- trigonal Ta4Cr3N4 (#147): ML-r²SCAN maximum local magnetic moment 2.1 μ_B
- monoclinic YNb3Mn4Be4 (#10): ML-r²SCAN maximum local magnetic moment 3.3 μ_B